{"formula": "Ga2SeSi", "sg": "I-42d", "case": "vacancy on the selenium sublattice", "xc": "ML-HSE06", "remark": "further charges may be stable", "(0/-) charge transition level above the VBM [eV]": 1.01}
{"formula": "NaAgTiSe3", "sg": "P-31m", "case": "Ti vacancy", "xc": "ML-HSE06", "remark": "further charges may be stable", "(0/-) charge transition level above the VBM [eV]": 0.15}
{"formula": "Ag2BaSe4Sn", "sg": "I222", "case": "vacancy on the silver sublattice", "xc": "ML-HSE06", "remark": "further charges may be stable", "(0/-) charge transition level above the VBM [eV]": 0.03}
{"formula": "Na3NbS4", "sg": "P-43m", "case": "Na vacancy", "xc": "ML-r2SCAN+rVV10 with HSE06 band edges", "remark": "further charges may be stable", "(0/-) charge transition level above the VBM [eV]": 1.07}